Formula  Space group  Case  Functional  Remark  Result
monoclinic Co₂Al₉(101) contact to tetragonal AlGaAs₂(112) [zincblende (110)], lattice match 2  -  -  ML-r2SCAN+rVV10 with HSE06 band edges  this method failed a lab check  n-type Schottky barrier height 0.92 eV
Ca3Al2P4  C2/c  Mg on Al's site  ML-r2SCAN with HSE06 band edges  further charges may be stable  (0/-) level relative to the valence band maximum 0.03 eV
K2Cd2(SO4)3  P213  -  ML-DFT-HSE06  -  low-frequency dielectric constant 7.7
ordered In₀.₂₅Ga₀.₇₅N  Cm  C-on-N substitution  an ML model of the study of a defect (r2SCAN, against HSE06's band edges)  further charges may be stable  defect formation energy at mid-gap under the most favorable growth conditions 2.91 eV